IrCu2Al3 (space group P-3m1), neutral copper vacancy, Cu-rich
functional: ML-DFT (r2SCAN)
formation energy: 0.0 eV

GaN with an a-N2O5 overlayer
functional: ML-r2SCAN with hybrid band edges
remark: a learned potential made the glass; this method failed a lab check
ΔEc (insulator minus the semiconductor): 2.7 eV

SrRuS3 (space group I4/mcm), Ru–Sr antisite pair, charge: 0
functional: ML-DFT (r2SCAN)
formation energy of a close antisite pair: 4.2 eV

La3Au2 (space group I4/mmm)
functional: ML-r2SCAN+rVV10
heat of formation: -0.7 eV atom⁻¹

single-layer WS2 with an a-Al0.9Ti0.1O1.55 overlayer
functional: ML-r2SCAN with hybrid band edges
remark: a learned potential made the glass; this method failed a lab check
ΔEc (insulator minus the semiconductor): 1.5 eV

ScCd2NbN4 (space group Pnma)
functional: ML-DFT (r2SCAN)
average LTC at room temperature excluding isotope scattering, from r2SCAN Boltzmann transport calculations: 10 W m⁻¹ K⁻¹

Sr4Bi2O (space group I4mm), nitrogen-for-oxygen substitution
functional: ML-r2SCAN+rVV10 with HSE06 band edges
remark: further charges may be stable
(0/+) level relative to the valence band maximum: 0.0 eV

(11-22) SrAl2As2 surface (space group P6_3/mmc)
functional: an ML model of the study of adsorption in HSE06+D4 (starting from r2SCAN+rVV10's structures)
O adsorption energy (HSE06+D4): -1.7 eV

Cu2PdF8 (space group P2_1/c)
functional: ML-HSE06 with spin-orbit coupling where it matters, over all directions
electron effective mass m*: 4 m_0

a-SiO2/(V,Hg)Ox/a-HfO2 (V:Hg = 75:25 in the interlayer)
functional: ML-DFT (r2SCAN)
remark: a learned potential made the glass; this method failed a lab check; the HfO2 is largely crystalline
threshold-voltage change (ΔVTH): -0.45 V

Zr2TiIr3BiSb2 (space group P-1)
functional: ML-DFT (r2SCAN)
hole eff. mass: 1.0 m_0

I4/mcm V5Si3(101) on F-43m InSb(100)
functional: ML-r2SCAN+rVV10
remark: this method failed a lab check
ideal work of separation (W_sep): 2.3 J m⁻²

hexagonal NbB2 (11-20)/hexagonal NbB2 (0001) interface, fit 3
functional: ML-r2SCAN+rVV10
remark: this method failed a lab check
ideal work of separation (W_sep): 5.0 J m⁻²

La0.5Bi0.5YO3/Sr0.5Pb0.5TiO3 heterojunction grown on Ba0.5Pb0.5Hf0.75Sn0.25O3(001)
functional: an ML model of a dielectric-dependent hybrid + spin-orbit coupling
remark: this method failed a lab check
valence band offset ΔEv (positive if lower in the second layer): 0.0 eV

AgGa2AsS2 (space group I-4m2), promethium-for-gallium substitution
functional: ML-hybrid DFT (HSE06)
remark: further charges may be stable; 4f levels left out
(0/+) level relative to the valence band maximum: 0.1 eV

amorphous Ni0.7W0.19B0.11
functional: ML-DFT (r2SCAN)
remark: a learned potential made the glass
mass density: 11.6 g/cm³

BaSc3F11 (space group Pmma)
functional: ML-hybrid DFT (HSE06)
estimated bandgap energy: 8.3 eV

SrCN2 (space group Pnma), Sr vacancy
functional: ML-hybrid DFT (HSE06)
remark: further charges may be stable
(-/0) level relative to the valence band maximum: 0.9 eV

Cu7Be3 (space group C2/m)
functional: ML-DFT (r2SCAN)
Drude plasma frequency: 8.3 eV

interface between V3Sb and Ge (001)
functional: ML-r2SCAN with HSE06 band edges
remark: this method failed a lab check
Schottky barrier Φn: 0.6 eV

amorphous SiO2/HfO2 with an oxide layer of Ho, at 10.9×10¹⁴ cations/cm²
functional: ML-DFT (r2SCAN)
remark: a learned potential made the glass; this method failed a lab check; the HfO2 is largely crystalline
threshold-voltage change (ΔVTH): -0.34 V

HfRhCu (space group Cmcm), neutral hafnium vacancy, Hf-rich
functional: ML-DFT (r2SCAN)
formation energy: 3.7 eV

CoAl (110) on zircon-structured ScPO4 (100)
functional: ML-r2SCAN+rVV10 with HSE06 band edges
Schottky barrier Φn: 2.1 eV

ScMg3Au2 (space group Pmc2_1)
functional: ML-DFT (r2SCAN)
compression modulus: 74 GPa

AlAsP (P fraction 0.125)/GaAsP (P fraction 0.4375) heterojunction grown on InP(001)
functional: ML-HSE06 + spin-orbit coupling
remark: this method failed a lab check
conduction band offset ΔEc (positive if lower in the first layer): -0.1 eV

MgCoSr (space group P42/mmc)
functional: ML-DFT (r2SCAN)
compression modulus: 35 GPa

Sr3In9Cu16Sn4 (space group R-3m)
functional: ML-DFT (r2SCAN)
heat of formation: -0.2 eV atom⁻¹

LaMg2Ga6 (space group P4/mmm), gallium diffusing interstitially, path: the easiest
functional: ML-r2SCAN on a learned potential's paths
diffusion barrier: 0.2 eV

amorphous Si51La31Ir18 oxynitride with 53% N
functional: ML-r2SCAN+rVV10
remark: a learned potential made the glass
ΔE_form: -2.1 eV atom⁻¹

monoclinic ZrSe3 (001) contacted by bcc Nb (110)
functional: ML-r2SCAN+rVV10 with HSE06 band edges
remark: this method failed a lab check
Schottky barrier Φn: -0.1 eV

tetragonal Rb2CaH4 (001)/cubic YN (100) junction
functional: ML-r2SCAN+rVV10 with HSE06 band edges
valence band offset ΔEv (positive if lower in the substrate): -2.2 eV

Cu2CdNiS4 (space group I-42m), copper diffusing interstitially, ion charge: 1, path: the easiest
functional: ML-r2SCAN on a learned potential's paths
diffusion barrier: 0.2 eV